Machine-learning estimates, not calculations

At the ML-predicted HSE06 level, As on O's site next to Y on Hf's site in monoclinic HfO2 (space group P21/c) shows an energy lowering upon pairing, As_O(+1) + Y_Hf(-1) → As_O–Y_Hf(0) of 0.47 eV.
According to ML-HSE06, a P_O substitution paired with an extra, interstitial hydrogen atom in θ-Al2O3 has a binding energy (positive if they attract) (P_O(-1) + H_i(+1) → P_O–H_i(0)) of 2.04 eV.
At the ML-HSE06 level, As on C's site next to B on C's site in 4H-SiC shows a charge-conserving binding energy for As_C(+1) + B_C(-1) → As_C–B_C(0) of 0.52 eV.
At the estimated HSE06 level, Si on Al's site next to W on Al's site in wurtzite AlN shows a binding energy of the -1 complex of 1.27 eV.
At the surrogate HSE06 level, the Cd_B-Ga_N pair in cubic BN (remark: shallow levels aren't counted) shows a location of ε(+3/+2) above the valence band edge of 0.94 eV.
According to ML-predicted HSE06, a vacant Si site in the first coordination shell of an extra Na atom between lattice sites in α-quartz SiO2 (remark: shallow levels aren't counted) has a -1/-2 level, VBM-referenced of 4.41 eV.
According to ML-HSE06, Mn on Ga's site next to Ti on Ga's site in wurtzite GaN (remark: shallow levels aren't counted) has a transition level above valence band (+2/+1) of 0.38 eV.
At the ML-predicted HSE06 level, the Te_O-V_O complex in monoclinic ZrO2 (remark: shallow levels aren't counted) shows a thermodynamic +8/+6 level above the valence band of 0.28 eV.